ML estimates for real and hypothetical materials (not first-principles results):

When double perovskite RuDySr₂O₆ (evaluated at temperature T = 300 K) is calculated with ML-r²SCAN, the lattice thermal conductivity κ_pure of isotopically pure material is 3 W m⁻¹ K⁻¹. When Y3NS2 (space group Immm) is calculated with ML-r²SCAN, the formation energy per atom is -2.1 eV per atom. When Sc₂SrTe₄ (space group R3̄m) is calculated with ML-r²SCAN+rVV10, the isotopically pure average lattice thermal conductivity at 300 K (r2SCAN, BTE) is 3 W m⁻¹ K⁻¹. When amorphous (Al₂O₃)₀.₅₀₄(SrO)₀.₃₆₁(WO₃)₀.₁₃₅ is calculated with ML-r²SCAN+rVV10 (remark: a learned potential made the glass), the per-atom formation energy is -3.1 eV per atom. When PuNp₂Rb₃S₆ (space group C2/m) is calculated with ML-r²SCAN+rVV10, the modulus of elasticity in shear is 26 GPa. When amorphous Si₀.₈₅Ge₀.₀₉Al₀.₀₆O₀.₅₂N₀.₉₆₆ is calculated with ML-r²SCAN+rVV10 (remark: a learned potential made the glass), the Young's modulus is 189 GPa. When the Y/Al₂O₃ interface, with 7 interfacial O atoms per nm² is calculated with ML-r²SCAN (remark: a learned potential made the glass; this method failed a lab check), the EWF is 3.2 eV. When an As_Si center in CrSi₂ (space group P6₂22) is calculated with ML-r²SCAN with HSE06 band edges (remark: further charges may be stable), the donor level (+/0) above Ev is 1.0 eV. We ran ML-r²SCAN on In₂Nb₅O₂ (space group Imma) and found that its modulus of elasticity in shear is 55 GPa. When amorphous Si45N28H17C10 at 2.526 g/cm³ is calculated with ML-r²SCAN (remark: a learned potential made the glass), the dielectric constant κ (static) is 10. We ran ML-r²SCAN+rVV10 with HSE06 band edges on ZrNCl monolayer in contact with Td-WTe₂ (remark: this method failed a lab check) and found that its φBn is 0.2 eV. We ran ML-r²SCAN with HSE06 band edges on a P_Se center in Zr₂As₂Se₃S (space group C2) (remark: further charges may be stable) and found that its acceptor level (0/-) above Ev is 0.1 eV. We ran ML-HSE06, on the structure from r²SCAN on VLiO₃ (space group R3̄) and found that its high-frequency dielectric constant (HSE06) is 4.8. When CsKIn2Sb8 (space group C2) is calculated with ML-r²SCAN+rVV10, the formation energy per atom is -0.3 eV per atom. We ran ML-r²SCAN+rVV10 on WSSe monolayer (S side down) in contact with Sn(100) and found that its ideal work of separation (unrelaxed) is 0.4 J/m^2. We ran ML-r²SCAN on the (11-20) surface of BeZn3B6O13 (space group R3m) and found that its surface formation energy is 1.3 J/m^2. When Fm-3m LiI(110) on R-3c Al2O3(0001), fit 2 is calculated with ML-r²SCAN+rVV10 with HSE06 band edges, the VBO (film relative to the substrate) is 2.3 eV. When ZrOF2 (space group Pnna) is calculated with ML-DD-RSH-CAM with spin-orbit coupling, the estimated band gap is 8.4 eV. When the Ca₀.₅Pb₀.₅Zr₀.₅Hf₀.₅O₃/PbHf₀.₂₅Sn₀.₇₅O₃ heterojunction, strained to SrTiO₃ (001) is calculated with an ML model of a dielectric-dependent hybrid + spin-orbit coupling (remark: this method failed a lab check), the CBO (second layer relative to the first layer) is -1.6 eV. We ran ML-r²SCAN with HSE06 band edges on a Geᵢ center in Si₃₆Ge₃₅ (space group P2) (remark: further charges may be stable) and found that its donor level (+/0) above Ev is 0.5 eV. We ran ML-r²SCAN on SnCaB₂Se₆ (space group P2₁2₁2₁) (evaluated at temperature T = 300 K) and found that its lattice thermal conductivity κ_pure of isotopically pure material is 0.6 W m⁻¹ K⁻¹. We ran ML-r²SCAN on MgCu₂GeO₄ (space group C2/m) and found that its CBM effective mass is 0.6 m_e. We ran ML-r²SCAN with hybrid band edges on amorphous Si0.7Hf0.3O2 on monolayer MoS2 (remark: a learned potential made the glass; this method failed a lab check) and found that its conduction band discontinuity (insulator relative to the semiconductor) is 2.8 eV. We ran ML-r²SCAN on Mo₃LiCsO₁₀ (space group Pnma) and found that its bulk modulus is 35 GPa. When Be₅Au/Si(001), with segregated H is calculated with ML-r²SCAN, the interfacial energy γ is 1.0 J/m^2. When the (001) surface of Sn2Pd (space group I4/mmm) is calculated with ML-RPBE, the oxygen adsorption energy calculated with the RPBE functional is 0.9 eV. We ran ML-GGA-PBEsol on Ga₂ZnTa (space group P4/mmm) and found that its estimated band gap is 0.0 eV. When Mg₂CuBS₄ (space group I4̄2m) is calculated with ML-r²SCANh, the static relative permittivity is 7. We ran ML-r²SCAN+rVV10 on DyV2Sb2S9 (space group Imm2) (remark: without LO-TO splitting) and found that its highest-frequency Γ mode without LO–TO splitting is 420 1/cm. We ran ML-r²SCAN+rVV10 on amorphous In₀.₅₅Sc₀.₂₄Ta₀.₂₁O₀.₄₂₃N₀.₈₅₈ (remark: a learned potential made the glass) and found that its Young's modulus is 116 GPa. We ran ML-r²SCAN+rVV10 with HSE06 band edges on Fd-3m C(110) on I222 Ag2BaSnS4(001) and found that its VBO (film relative to the substrate) is -1.3 eV. When amorphous Co96Al4 oxide is calculated with ML-r²SCAN+rVV10 (remark: a learned potential made the glass), the Young's modulus is 113 GPa.